# Surrogate-model predictions for known or invented materials (not calculations)

Within ML-PBEsol, Ta2S (space group P4/nmm) is found to have an intrinsic resistivity at 300 K of 97 μΩ cm. LuHfGe3Pt (space group I4/mmm) was studied in ML-r²SCAN, where its intrinsic resistivity at 300 K equals 36 μΩ cm. Within ML-r²SCAN, Sc2CuSi2 (space group P4/mbm) is found to have an intrinsic resistivity at 300 K of 32 μΩ cm. Within ML-r²SCAN, TaV4Mo5 (space group P4/mmm) is found to have an intrinsic resistivity at 300 K of 8 μΩ cm.